Crystal	Space group	Case	Method	Result
Sr3CaAl4H4O11	P2/m, No. 10	-	ML-DFT (r2SCAN)	hole effective mass m_h* 4 m_e
Fr3Rb2IO6	C2/m, No. 12	-	ML-DFT (r2SCAN)	hole effective mass m_h* 7 m_e
K7Ag3O8	Pm-3m	-	ML-DFT (r2SCAN)	hole effective mass m_h* 9 m_e
C16H14CuTeN2S3	P-1, No. 2	-	ML-r2SCAN+rVV10	hole effective mass m_h* 10 m_e
AgBi3Te5	C2/m, No. 12	-	ML-r2SCAN+rVV10	hole effective mass m_h* 0.32 m_e
HfAg2S2O	C2/m	-	ML-DFT (r2SCAN)	hole effective mass m_h* 0.9 m_e
CsLiCa2Cl6	R3, No. 146	-	ML-r2SCAN+rVV10	hole effective mass m_h* 8 m_e
Ti3Al2ZnRu2Se12	Pmm2, No. 25	carriers: holes	ML-HSE06 with spin-orbit coupling where it matters, averaged at 300 K, over all directions	HSE06 mean hole effective mass m_h* 1.7 m_e
RbCdPO4	P21/m, No. 11	-	ML-DFT (r2SCAN)	hole effective mass m_h* 5 m_e
CeYPuBr8O2	P3m1, No. 156	-	ML-r2SCAN+rVV10	hole effective mass m_h* 2.5 m_e
B5H6O4W3	Pbam	-	ML-r2SCAN+rVV10	hole effective mass m_h* 2.2 m_e
Ba8Sb4O17	Cm	-	ML-DFT (r2SCAN)	hole effective mass m_h* 3 m_e
Si10H10N5O6V	P-1, No. 2	-	ML-r2SCAN+rVV10	hole effective mass m_h* 9 m_e
TlPaBr5	P63/mmc, No. 194	-	ML-r2SCAN+U	hole effective mass m_h* 27 m_e
MgMnTi2O6	R3, No. 146	-	ML-r2SCAN+U	hole effective mass m_h* 11 m_e
CuNiO2	Pmm2, No. 25	-	ML-r2SCAN+U	hole effective mass m_h* 1.4 m_e
AgBi2InS5	C2/m, No. 12	-	ML-DFT (r2SCAN)	hole effective mass m_h* 0.7 m_e
HgSn10N2H8I2	Cmmm, No. 65	-	ML-r2SCAN+rVV10	hole effective mass m_h* 0.4 m_e
Li3Cu4SbO8	C2/m, No. 12	-	ML-r2SCAN+U	hole effective mass m_h* 4 m_e
P28H18I6O10Zn2	P-1, No. 2	-	ML-r2SCAN+rVV10	hole effective mass m_h* 2.8 m_e
KHSO5·H2O	C2/c	-	ML-r2SCAN+rVV10	hole effective mass m_h* 18 m_e
Bi2GeS5	C2/c	-	ML-r2SCAN+rVV10	hole effective mass m_h* 1.4 m_e
Fr4Ti3V4TeF24	Imma	-	ML-r2SCAN+U	hole effective mass m_h* 15 m_e
K2Ga2Y2Se7	Pc, No. 7	-	ML-DFT (r2SCAN)	hole effective mass m_h* 1.1 m_e
Cs2Sr2IBrCl4	P1	-	ML-r2SCAN+rVV10	hole effective mass m_h* 5 m_e
CsNaMnBr4	P21/m	-	ML-r2SCAN+U	hole effective mass m_h* 2.3 m_e
KLi7Ca2Sb4	R-3m, No. 166	-	ML-DFT (r2SCAN)	hole effective mass m_h* 0.4 m_e
Rb7CrHg3F19	P312, No. 149	-	ML-DFT (r2SCAN)	hole effective mass m_h* 7 m_e
Mg2LaPN4	Pmn21	-	ML-DFT (r2SCAN)	hole effective mass m_h* 1.4 m_e
Nd4Ge3S12	R3c	-	ML-DFT (r2SCAN)	hole effective mass m_h* 1.9 m_e
K2PdF6	Fm-3m, No. 225	-	ML-DFT (r2SCAN)	hole effective mass m_h* 8 m_e
Mg6Sc6Zn2O17	P21, No. 4	-	ML-DFT (r2SCAN)	hole effective mass m_h* 3.0 m_e